Estimated by a model fitted to DFT

At the ML-estimated HSE06 level, a carbon–antimony defect pair (Cᵢ–Sb_Ga) in alpha-GaN shows an E_bind (Fermi energy at the conduction band edge, positive = bound) of 1.58 eV.

At the ML-estimated HSE06 level, Sb on W's site next to interstitial Mn in 2H-WSe2 in P63/mmc shows an E_bind (Sb_W⁻ + Mnᵢ²⁺ ⇌ (Sb_W-Mnᵢ)⁺, positive = bound) of 0.85 eV.

According to ML-r²SCAN, N migration by the interstitial mechanism in SiC in P63mc (4H, charge +3) has a migration barrier of 1.66 eV.

At the estimated HSE06 level, Ba on Si's site next to La on Si's site in diamond cubic Si in Fd-3m shows an E_bind (Ba_Si⁰ + La_Si⁻ ⇌ (Ba_Si-La_Si)⁻, positive = bound) of 1.89 eV.

According to ML-estimated HSE06, B on Si's site next to interstitial Na in Si2N2O in Cmc21 has an E_bind (B_Si⁻ + Naᵢ⁻ ⇌ (B_Si-Naᵢ)²⁻, positive = bound) of -0.18 eV.

At the ML-predicted HSE06 level, Ti on Ga's site next to Y on Ga's site in β-Ga2O3 in C2/m shows an E_bind (Fermi energy at mid-gap, positive = bound) of 0.14 eV.

According to ML-estimated HSE06, a hydrogen–arsenic defect pair (Hᵢ–As_O) in cuprite Cu₂O has an E_bind (Fermi energy at mid-gap, positive = bound) of 0.87 eV.

At the ML-predicted HSE06 level, a copper–scandium defect pair (Cuᵢ–Sc_Ce) in ceria (CeO₂) in #225 (remark: shallow levels aren't counted) shows a (+/0) charge transition level below the CBM of 1.44 eV.

At the ML-r²SCAN level, the germanium–vacancy pair moving on the beryllium sublattice in wurtzite BeO (neutral) shows a migration barrier of 2.29 eV.

According to ML-HSE06, a copper–phosphorus defect pair (Cuᵢ–P_C) in diamond (C) has an E_bind (neutral pair from neutral constituents, positive = bound) of 2.23 eV.

According to surrogate HSE06, a fluorine–chlorine defect pair (F_As–Cl_As) in B3 AlAs has an E_bind (Fermi energy at the valence band edge, positive = bound) of -0.84 eV.

At the surrogate HSE06 level, a manganese–silicon defect pair (Mnᵢ–Si_Al) in θ-Al₂O₃ (remark: shallow levels aren't counted) shows a (3+/2+) charge transition level above the VBM of 2.16 eV.

According to ML-HSE06, a phosphorus–nitrogen defect pair (P_Mg–N_O) in rock-salt MgO (remark: shallow levels aren't counted) has a (2+/0) charge transition level above the VBM of 3.59 eV.

According to surrogate HSE06, a chromium–germanium defect pair (Crᵢ–Ge_Ga) in CuAu-type In₀.₅Ga₀.₅As (ordered alloy structure) has an E_bind (Ge_Ga⁺ + Crᵢ⁺ + e⁻ ⇌ (Ge_Ga-Crᵢ)⁺, positive = bound) of -0.2 eV.

At the estimated HSE06 level, an iron–germanium defect pair (Feᵢ–Ge_Zn) in wurtzite ZnO in #186 shows an E_bind (Ge_Zn²⁺ + Feᵢ⁺ ⇌ (Ge_Zn-Feᵢ)³⁺, positive = bound) of -1.04 eV.

According to ML-estimated HSE06, a tungsten–tantalum defect pair (W_Hf–Ta_Hf) in monoclinic HfO₂ (remark: shallow levels aren't counted) has a (2+/+) charge transition level above the VBM of 3.28 eV.

At the ML-r²SCAN level, F migration by the interstitial mechanism in TiO2 in P42/mnm (rutile, charge -1) shows a migration barrier of 0.61 eV.

At the ML-HSE06 level, a nickel–vacancy defect pair (Niᵢ–Vac_Ga) in zinc-blende GaAs in #216 (remark: shallow levels aren't counted) shows a (2−/3−) charge transition level below the CBM of 0.15 eV.

At the ML-r²SCAN level, P migration by the vacancy mechanism in Co in P63/mmc (hcp, on Co's site, paired with a vacancy of Co) shows a migration barrier of 0.88 eV.

At the surrogate HSE06 level, Be on B's site next to interstitial O in cubic BAs in F-43m (remark: shallow levels aren't counted) shows a (0/−) charge transition level above the VBM of 0.05 eV.

According to estimated HSE06, a tantalum–germanium defect pair (Ta_Al–Ge_Al) in wurtzite AlN has an E_bind (neutral pair from neutral constituents, positive = bound) of 1.68 eV.

According to ML-predicted HSE06, a manganese–zirconium defect pair (Mnᵢ–Zr_Si) in β-Si₃N₄ has an E_bind (Zr_Si⁰ + Mnᵢ³⁺ ⇌ (Zr_Si-Mnᵢ)³⁺, positive = bound) of 0.41 eV.

At the estimated HSE06 level, a cobalt–beryllium defect pair (Coᵢ–Beᵢ) in alpha-quartz GeO₂ shows an E_bind (Fermi level at the host's own trapped hole's level, positive = bound) of -1.91 eV.

At the ML-HSE06 level, a complex of substitutional B on the Zn site and substitutional Cl on the Te site in zinc telluride in F-43m shows an E_bind (B_Zn⁺ + Cl_Te⁻ ⇌ (B_Zn-Cl_Te)⁰, positive = bound) of 0.87 eV.